compound & symmetry & theory & result \\
\hline
RuWIr$_6$ & P4/mmm & ML-r2SCAN & spin polarisation of current 3 % \\
Y$_6$Co$_2$Rh & Immm & ML-r2SCAN & interband ε2 (0.75 eV) 38.5 \\
Ra6Mg7F26 & Immm & ML-r²SCAN shifted to the HSE06 gap & Abbe number 106 \\
Mg$_5$Pd$_2$In$_5$ & C2/m & ML-r2SCAN & resistivity times mean free path along best axis 12.2 ×10⁻¹⁶ Ω m² \\